Surrogate-model predictions

Crystal; Functional; Remark; W_sep [J/m2]
hexagonal PtSb(10-10) on top of tetragonal TiAlN2(110) [rock salt (100)]; estimated r²SCAN+rVV10; -; 0.99
orthorhombic inverse perovskite Sr3SiO(100) on top of monoclinic ScTaO4(110); estimated r²SCAN+rVV10; -; 1.42
interface between Sc(0001) and SiO2(111) (α-cristobalite type); estimated r²SCAN+rVV10; this method failed a lab check: a work of adhesion's change between two substrates; 2.15
Fm-3m Li2Te(110) on Pnma Bi2S3(100); estimated r²SCAN+rVV10; -; 0.32
cubic AuZn(110) on top of monoclinic La2Si2O7(011); estimated r²SCAN+rVV10; this method failed a lab check: work of separation; 0.84
MgCu2-type ZrW2(111) on top of rhombohedral RbErS2(10-14); estimated r²SCAN+rVV10; this method failed a lab check: work of separation; 1.52
interface between Pd(001) and wurtzite-type BeO(10−10); estimated r²SCAN+rVV10; this method failed a lab check: a work of adhesion's change between two substrates; 0.9
Fddd TiSi2(010) on P4/mmm FePd(101); estimated r²SCAN+rVV10; -; 3.28
interface between AgMg(110) and rutile-type IrO2(101); estimated r²SCAN+rVV10; this method has passed no lab check, and failed one on pairs that react; 2.77
cubic InP(111)A on top of α-GaGeTe(0001); estimated r²SCAN+rVV10; -; 0.33
interface between Ca(001) and orthorhombic perovskite-type YAlO3(010); estimated r²SCAN+rVV10; this method failed a lab check: a work of adhesion's change between two substrates; 2.68
D03 LaMg3(100) on top of rhombohedral LaAlO3(01-12); estimated r²SCAN+rVV10; this method failed a lab check: work of separation; 2.35
trigonal Sc2C(0001) on top of trigonal NiTe2(0001); estimated r²SCAN+rVV10; -; 2.43
interface between Pt3Sn(111) and Al-terminated 211 MAX-type Ta2AlC(0001); estimated r²SCAN+rVV10; this method has passed no lab check, and failed one on pairs that react; 3.88
orthorhombic PtSi(100) on top of monoclinic V2O5(001); estimated r²SCAN+rVV10; this method failed a lab check: work of separation; 1.64
cubic YSe(100) on top of cubic ThO2(111); estimated r²SCAN+rVV10; this method failed a lab check: work of separation; 0.64
rhombohedral Ca2Pt3O8(0001) on top of tetragonal Cu2CdSiTe4(103); estimated r²SCAN+rVV10; -; 0.53
hexagonal Ti(10-10) on top of rhombohedral KBrO3(11-20); estimated r²SCAN+rVV10; this method failed a lab check: work of separation; 8.32
cubic V3Ge(111) on top of hexagonal K3P(10-10); estimated r²SCAN+rVV10; this method failed a lab check: work of separation; 0.96
P-421c Pd4S(100) on Cmcm Y3Ge4(001); estimated r²SCAN+rVV10; -; 3.59
hexagonal AlN(10-10) on top of rhombohedral MnTiO3(10-14); estimated r²SCAN+rVV10; -; 2.05
hexagonal CdSe(10-10) on top of trigonal SrMg2N2(0001); estimated r²SCAN+rVV10; -; 0.69
cubic TaIr3(110) on top of tetragonal V3B2(100); estimated r²SCAN+rVV10; -; 5.97
R-3 CaSnO3(01-12) on P63/mmc WSe2(0001); estimated r²SCAN+rVV10; -; 0.42